Sn2Mn4O(010) surface (C2/m, monoclinic) was studied in ML-r2SCAN, where its r²SCAN ΔE_ads(H) equals -0.35 eV.

Within ML-r2SCAN+rVV10, Bi3Sr6O (Cmc21, orthorhombic) is found to have an estimated band gap of 0.00 eV.

A nickel-for-indium substitution in AlIn3As4 (P-43m, cubic) was studied in ML-r2SCAN+rVV10 with HSE06 band edges (remark: further charges may be stable), where its (−1/0) acceptor level above the valence band equals 0.39 eV.

La3GeTe2(001) surface (I4/mmm, tetragonal) was studied in ML-r2SCAN+rVV10, where its surface energy σ equals 0.56 J/m².